melt-quenched amorphous (SiO2)0.791(P2O5)0.071(BaO)0.11(Na2O)0.027 by ML-r2SCAN+rVV10 (remark: a learned potential made the glass) -> density 2.66 g/cm³
Fe3Mg3Bi2 [C222, #21] by ML-r2SCAN -> predicted band gap 0.00 eV
K2MoF8 [Pnma, #62] by ML-r2SCAN+rVV10 -> bulk modulus 26.7 GPa
PtBi on N-terminated diamond(001) by ML-r2SCAN with HSE06 band edges (remark: this method failed a lab check) -> electron barrier 3.33 eV
MnTiGe4 [Pbam], (121) surface by ML-r2SCAN -> surface energy 1.01 J/m²
Ar (111)/InN (10-10) interface, lattice match 4 by ML-r2SCAN+rVV10 with HSE06 band edges -> valence offset (film less substrate) -5.45 eV
PtFe6Ga2O8 [Fm-3m, #225], (110) surface plane, from the bulk band edges by ML-HSE06 -> ionization potential 4.91 eV
MnNiRhSn [I-4m2] by ML-r2SCAN -> energy of formation -0.38 eV per atom
ZnScAlO4 [Imma, #74] by ML-r2SCAN -> electronic permittivity 3.75
Ta3Tc gate electrode on a-HfO2 by ML-r2SCAN (remark: a learned potential made the glass; this method failed a lab check) -> effective work function 3.78 eV
VB2 (vanadium diboride) [P6/mmm, #191] by ML-r2SCAN -> mean linear thermal expansion at 300 K 6.0 ppm/K
YPd3 (100) on RbLaO2 (0001) by ML-r2SCAN+rVV10 (remark: this method failed a lab check) -> work of separation 0.47 J/m²
Sr2Zr5Ge2O14 [I-42m, #121] by ML-r2SCAN -> predicted band gap 2.92 eV
LaRhO3 (100)/trigonal Si3N4 (10-10) interface by ML-r2SCAN+rVV10 with HSE06 band edges -> valence offset (film less substrate) -0.22 eV
Ag2BeSiTe4 [I-42m, #121] by ML-HSEsol -> predicted band gap 0.78 eV
scheelite-type CaZnF4, Ca vacancy (VCa), at the chemical potential limit most favorable to the defect by ML-r2SCAN with HSE06 band edges (remark: further charges may be stable) -> formation energy with Fermi level in mid gap -1.00 eV
CaGe4O9 [C2, #5], Ca interstitial migration, ion charge: 2, path: the easiest by ML-HSE06 on a learned potential's paths -> migration barrier 1.41 eV
AsTe [F-43m, #216], As interstitial (As_i) by ML-DD-RSH-CAM (remark: further charges may be stable) -> transition level above valence band (+1/0) 0.67 eV
AcGdO2 [R-3m], neutral O vacancy, O-rich by ML-r2SCAN -> defect formation energy 6.77 eV
MgCd4Se5 [P3m1, #156] by ML-r2SCAN+rVV10 -> predicted band gap 1.28 eV
melt-quenched amorphous (ZnO)0.621(In2O3)0.234(Al2O3)0.145 by ML-r2SCAN+rVV10 (remark: a learned potential made the glass) -> Young's modulus 104 GPa
β-Al0.75In0.5Ga0.75O3/β-AlGa0.5In0.5O3 heterojunction, coherently strained to (001)-oriented β-In0.25Ga1.75O3 by an ML model of a dielectric-dependent hybrid+SOC (remark: this method failed a lab check) -> electron barrier from the first layer into the second 0.08 eV
amorphous La55Li31Mo14 oxide by ML-r2SCAN+rVV10 (remark: a learned potential made the glass) -> Young's modulus 74 GPa
Sr19In4Sn4 [C2/m, #12] by ML-r2SCAN -> energy of formation -0.50 eV per atom
CdGeO3 (cadmium metagermanate) [R-3, #148], Cd vacancy hopping, ion charge: 2, path: the easiest by ML-r2SCAN on a learned potential's paths -> migration barrier 0.82 eV
Ca6YScCu8AgAu [P4mm, #99] by ML-r2SCAN -> bulk modulus 55 GPa
Sr2Cu3InGe4 [P-4m2, #115], (100) surface plane by ML-r2SCAN -> surface energy 0.84 J/m²
Ba2ScTaS6 [R-3m], (10-11) surface by ML-r2SCAN -> surface energy 0.48 J/m²
BaSrFe4O8 [P-1] by ML-HSE06 -> electronic permittivity 3.75
K2Ni4Ge4O13 [Im-3m, #229] by ML-r2SCAN+U -> predicted band gap 3.16 eV
BeAs2 [C2/c, #15], O on the As site (OAs) by ML-r2SCAN with HSE06 band edges (remark: further charges may be stable) -> transition level above valence band (0/-1) 0.35 eV
Se14H10O2N2Cl2 [P-1] by ML-r2SCAN+rVV10 -> mean electron mass 1.42 electron masses